ML estimates for known or invented materials (not calculations):

- interface between Pt3Sn(111) and matlockite-structured BiOCl(001): ML-r²SCAN+rVV10 (remark: this method failed a lab check) ideal work of separation 0.4 J m-2
- interface between Fe(110) and rock salt-structured ZrC(001): ML-r²SCAN+rVV10 (remark: this method failed a lab check) ideal work of separation 3.1 J m-2
- Cu(001) on NbC(110) (rock salt structure): ML-r²SCAN+rVV10 (remark: this method failed a lab check) ideal work of separation 3.5 J m-2
- interface between CuAu(101) and HfO2(111) (baddeleyite type): ML-r²SCAN+rVV10 (remark: this method failed a lab check) ideal work of separation 0.9 J m-2
- interface between Zr(0001) and rock salt-structured SrO(110): ML-r²SCAN+rVV10 (remark: this method failed a lab check) ideal work of separation 2.0 J m-2
- CuZn(110) on LiGaO2(100) (β-NaFeO2 structure): ML-r²SCAN+rVV10 (remark: this method failed a lab check) ideal work of separation 1.6 J m-2
- interface between CuZn(110) and CuAl2-structured Ta2Si(101): ML-r²SCAN+rVV10 (remark: this method failed a lab check) ideal work of separation 3.5 J m-2
- interface between Mg(0001) and δ-MoN-structured MoN(10−11): ML-r²SCAN+rVV10 (remark: this method failed a lab check) ideal work of separation 2.4 J m-2
- Sr(111) on LaScO3(010) (orthorhombic perovskite structure): ML-r²SCAN+rVV10 (remark: this method failed a lab check) ideal work of separation 1.9 J m-2
- interface between Ag(001) and Sr-terminated orthorhombic perovskite-structured SrSnO3(010): ML-r²SCAN+rVV10 (remark: this method failed a lab check) ideal work of separation 0.7 J m-2
- interface between Re(0001) and fluorite-structured SrF2(111): ML-r²SCAN+rVV10 (remark: this method failed a lab check) ideal work of separation 0.6 J m-2
- Ag(001) on SrF2(110) (fluorite structure): ML-r²SCAN+rVV10 (remark: this method failed a lab check) ideal work of separation 0.4 J m-2
- interface between CuAu(101) and anti-CdI2-structured Nb2C(01−11): ML-r²SCAN+rVV10 (remark: this method failed a lab check) ideal work of separation 3.0 J m-2
- interface between Rh(111) and tugarinovite-structured MoO2(100): ML-r²SCAN+rVV10 (remark: this method failed a lab check) ideal work of separation 2.0 J m-2
- interface between V(110) and TiSi2(010) (C49 type): ML-r²SCAN+rVV10 (remark: this method failed a lab check) ideal work of separation 4.5 J m-2
- interface between La(111) and Pd-terminated delafossite-structured PdCoO2(0001): ML-r²SCAN+rVV10 (remark: this method failed a lab check) ideal work of separation 4.9 J m-2